Learned estimates of DFT results for possibly hypothetical materials (not calculations):

At the ML-DFT-r2SCAN level, one rhodium and one germanium atom with their lattice sites swapped in CeRh₂GeSi [I4mm] (charge: 0) shows a formation energy of a pair of neighbouring anti-site defects of 2.2 eV.